Surrogate-model predictions

ML-estimated HSE06 gives Fe substituting for Hf directly beside an empty Hf lattice site in monoclinic HfO2 (P21/c) (remark: shallow levels aren't counted) a ε(-4/-5) referenced to the valence band edge of 2.45 eV.

surrogate HSE06 gives an extra, interstitial Cr atom next to an extra, interstitial N atom in 4H-SiC (remark: shallow levels aren't counted) a +2/+1 level, VBM-referenced of 0.52 eV.